A fitted model's guesses for materials that may not exist (not simulated directly).

* La4Zn5P [P4/nbm]: ML-r2SCAN SOC-corrected cohesive energy 3.2 eV atom⁻¹
* Ni2AsTe [P-6m2]: ML-r2SCAN SOC-corrected cohesive energy 3.7 eV atom⁻¹
* Hf6Co7Ge16 [Fm-3m]: ML-r2SCAN SOC-corrected cohesive energy 4.8 eV atom⁻¹
* Bi3P2S2 [C2/m]: ML-r²SCAN+rVV10 SOC-corrected cohesive energy 2.9 eV atom⁻¹